Approximate values from a learned model:

Calculations on Ag4Au3In intermetallic in C2/m with ML-r²SCAN yield an unscreened plasma frequency of 7.63 eV.
Calculations on lutetium nickel germanide (Lu4NiGe8) in Pmm2 with ML-r²SCAN yield an unscreened plasma frequency of 4.38 eV.
With ML-r²SCAN, we obtain for Ti2Pt3Ag intermetallic in Pmm2 an unscreened plasma frequency of 4.04 eV.
Calculations on Cd2Pb3Ni intermetallic in R3m with ML-r²SCAN yield an unscreened plasma frequency of 5.31 eV.
Calculations on Sb6Te4Se2I6Br3 in C2/m with ML-r2SCAN+rVV10 yield an unscreened plasma frequency of 1.53 eV.
Calculations on manganese gallium silicide (MnGa2Si3) in C2/m with ML-r²SCAN yield an unscreened plasma frequency of 2.79 eV.
Calculations on Ti9GaAl2 intermetallic in P4/mmm with ML-r²SCAN yield an unscreened plasma frequency of 2.57 eV.
Calculations on Sc6Zn4Cu6Ni5 in P4/mmm with ML-r²SCAN yield an unscreened plasma frequency of 3.84 eV.
Calculations on SrNi2Al2 intermetallic in P4/nmm with ML-r²SCAN yield an unscreened plasma frequency of 4.59 eV.
With ML-r²SCAN, we obtain for titanium tungsten oxide (Ti2WO6) in C222 an unscreened plasma frequency of 1.40 eV.
Calculations on Rh3ZnW intermetallic in Pm-3m with ML-r²SCAN yield an unscreened plasma frequency of 4.50 eV.
With ML-r²SCAN, we obtain for Rh3Zn intermetallic in I4/mmm an unscreened plasma frequency of 3.79 eV.